Machine-learning estimates, not calculations

At the surrogate HSE06 level, a nearest-neighbor pair of a nitrogen atom at an interstitial site and lanthanum replacing a hafnium atom in Hf0.5Zr0.5O2 in hafnia's polar orthorhombic form, with Hf and Zr in alternate (001) planes shows a binding energy evaluated at the host's own trapped hole's level of -0.38 eV. According to ML-HSE, a pair made of substitutional Ge on the Si site and an interstitial vanadium atom in beta-SiC (remark: shallow levels aren't counted) has a trap level E$_t$ − E$_v$ (+/0) of 2.01 eV. At the estimated HSE06 level, the first-neighbour pair formed by Ag occupying one Si site and In on the Si sublattice in silicon (remark: shallow levels aren't counted) shows a transition level above valence band (0/-1) of 0.67 eV. At the estimated HSE06 level, As on O's site next to As on Si's site in α-quartz SiO2 shows a binding energy (positive if they attract) (Fermi level at the valence band's top) of -0.05 eV. According to ML-estimated HSE06, the B vacancy with Mg occupying one B site as its nearest neighbour in BN (F-43m) has a Fermi-level-dependent binding energy at the conduction band's bottom of -1.15 eV. At the surrogate HSE06 level, Zn occupying one C site directly beside Ge on the C sublattice in diamond shows a binding energy (attraction positive) for Ge_C(0) + Zn_C(-2) → Ge_C–Zn_C(-2) of -1.93 eV. At the ML-r2SCAN level, vacancy-mediated Br diffusion in Ga2O3 (C2/m) (β-phase, on O's site, paired with a vacancy of O, charge +3) shows a migration barrier of 2.13 eV. According to ML-estimated HSE06, a complex of a Be atom at an interstitial site and an extra, interstitial Fe atom in monoclinic HfO2 (remark: shallow levels aren't counted) has a thermodynamic charge transition level (+4/+3) from the valence band of 2.01 eV. According to ML-predicted HSE06, fluorine on the nitrogen site paired with a tin atom occupying a gallium site in wurtzite GaN has a stabilization energy of the pair in F_N(+2) + Sn_Ga(+1) → F_N–Sn_Ga(+3) of -1.38 eV. According to ML-HSE06, a complex of Ge occupying one Si site and interstitial Cr at nearest-neighbour separation in beta-Si3N4 (P63/m) (remark: shallow levels aren't counted) has a +3/+2 ionization level above the VBM of 0.13 eV. At the ML-estimated HSE06 level, P at a site normally held by Se and interstitial Ni on neighbouring sites in bulk 2H-WSe2 (remark: shallow levels aren't counted) shows a transition level above valence band (0/-1) of 1.19 eV. According to ML-HSE06, interstitial Sn atoms [+2] in YOF (R-3m) (rhombohedral) has a migration barrier of 2.02 eV.